Machine-learning estimates, not calculations

At the surrogate r2SCAN+rVV10 level, TaN(100) [Fm-3m] on Si(110) [Fd-3m] (remark: this method failed a lab check: work of separation) shows a work of separation (WoS) of 2.19 J/m^2.
According to surrogate r2SCAN+rVV10, FeCo(110) [Pm-3m] on Ta2C(01-11) [P-3m1] has a work of separation (WoS) of 4.49 J/m^2.
According to surrogate r2SCAN+rVV10, Fd-3m Bi2Ru2O7(111) on Fm-3m Rh(111) has a work of separation (WoS) of 2.38 J/m^2.
At the surrogate r2SCAN+rVV10 level, the interface between Ti(0001) and Mg-terminated KMgF3(001) (remark: this method failed a lab check: a work of adhesion's change between two substrates) shows an interfacial cleavage energy of 0.79 J/m^2.
At the surrogate r2SCAN+rVV10 level, Immm Ti3B4(001) on P63/mmc PdTe(10-10) shows a work of separation (WoS) of 2.58 J/m^2.
At the surrogate r2SCAN+rVV10 level, CoGa(110) [Pm-3m] on Zr3AlN(010) [Cmcm] shows a work of separation (WoS) of 3.84 J/m^2.
According to surrogate r2SCAN+rVV10, ScAl3(111) [Pm-3m] on CsCl(110) [Pm-3m] (remark: this method failed a lab check: work of separation) has a work of separation (WoS) of 0.38 J/m^2.
At the surrogate r2SCAN+rVV10 level, NbGa3(101) [I4/mmm] on NbPd3(001) [I4/mmm] shows a work of separation (WoS) of 3.76 J/m^2.
According to surrogate r2SCAN+rVV10, Pm-3m LuPd(100) on P-3m1 MgAl2C2(10-11) (remark: this method failed a lab check: work of separation) has a work of separation (WoS) of 2.42 J/m^2.
At the surrogate r2SCAN+rVV10 level, YZn(111) [Pm-3m] on HfB12(111) [Fm-3m] shows a work of separation (WoS) of 4.38 J/m^2.
At the surrogate r2SCAN+rVV10 level, Sn(101) [I4_1/amd] on TaON(100) [P2_1/c] (remark: this method failed a lab check: work of separation) shows a work of separation (WoS) of 0.7 J/m^2.
At the surrogate r2SCAN+rVV10 level, R-3c NdAlO3(01-12) on P21/c TaON(100) shows a work of separation (WoS) of 2.26 J/m^2.
At the surrogate r2SCAN+rVV10 level, Fm-3m TaC(100) on P4/nmm AcOCl(001) (remark: this method failed a lab check: work of separation) shows a work of separation (WoS) of 0.41 J/m^2.
At the surrogate r2SCAN+rVV10 level, Ge2ON2(110) [Cmc2_1] on SrCaSn(001) [Pnma] shows a work of separation (WoS) of 2.14 J/m^2.
According to surrogate r2SCAN+rVV10, TmAu(110) [Pm-3m] on Na(110) [Im-3m] has a work of separation (WoS) of 1.04 J/m^2.
At the surrogate r2SCAN+rVV10 level, P4/mbm Nb3B2(100) on Fddd InOF(101) (remark: this method failed a lab check: work of separation) shows a work of separation (WoS) of 2.65 J/m^2.
According to surrogate r2SCAN+rVV10, La(001) on Nb-ended NbB2(0001) (aluminium diboride structure) (remark: this method has passed no lab check, and failed one on pairs that react) has an interfacial cleavage energy of 2.93 J/m^2.
According to surrogate r2SCAN+rVV10, AlAs(111)A [F-43m] on CaF2(111) [Fm-3m] has a work of separation (WoS) of 1.04 J/m^2.
At the surrogate r2SCAN+rVV10 level, PbTe(100) [Fm-3m] on DyNiSb(100) [F-43m] shows a work of separation (WoS) of 1.44 J/m^2.
According to surrogate r2SCAN+rVV10, Cd(0001) on W5Si3(101) (W5Si3 structure) (remark: this method has passed no lab check, and failed one on pairs that react) has an interfacial cleavage energy of 2.18 J/m^2.
At the surrogate r2SCAN+rVV10 level, YB12(111) [Fm-3m] on Ag3Sn(100) [Pmmn] shows a work of separation (WoS) of 1.95 J/m^2.
According to surrogate r2SCAN+rVV10, P41212 Ti5Si4(001) on Pm-3m SrMg(100) has a work of separation (WoS) of 2.24 J/m^2.
At the surrogate r2SCAN+rVV10 level, TiN(100) [Fm-3m] on TiW(100) [Fd-3m] [bcc (100)] shows a work of separation (WoS) of 2.36 J/m^2.
According to surrogate r2SCAN+rVV10, Ni3Se2(10-11) [R32] on BaO(100) [Fm-3m] (remark: this method failed a lab check: work of separation) has a work of separation (WoS) of 0.5 J/m^2.
At the surrogate r2SCAN+rVV10 level, Ge(100) [Fd-3m] on SrMoO4(101) [I4_1/a] shows a work of separation (WoS) of 0.39 J/m^2.
According to surrogate r2SCAN+rVV10, NdCd(111) [Pm-3m] on Be(10-10) [P6_3/mmc] has a work of separation (WoS) of 2.31 J/m^2.
According to surrogate r2SCAN+rVV10, P42/mnm TiO2(100) on P63/mmc LiO(10-12) has a work of separation (WoS) of 1.82 J/m^2.
At the surrogate r2SCAN+rVV10 level, LaCuO3(10-14) [R-3c] on Zr3Ge(100) [P4_2/n] shows a work of separation (WoS) of 5.67 J/m^2.
At the surrogate r2SCAN+rVV10 level, ZnSiAs2(100) [I-42d] on Sr2ZnN2(001) [I4/mmm] shows a work of separation (WoS) of 0.57 J/m^2.
According to surrogate r2SCAN+rVV10, VB(010) [Cmcm] on BaZnO2(01-12) [P3_121] (remark: this method failed a lab check: work of separation) has a work of separation (WoS) of 2.39 J/m^2.
According to surrogate r2SCAN+rVV10, Au2O3(010) [Fdd2] on GeSe(100) [Pnma] has a work of separation (WoS) of 1.74 J/m^2.
At the surrogate r2SCAN+rVV10 level, P63/mmc Ru(10-10) on Cmc21 Si2N2O(110) (remark: this method failed a lab check: work of separation) shows a work of separation (WoS) of 2.2 J/m^2.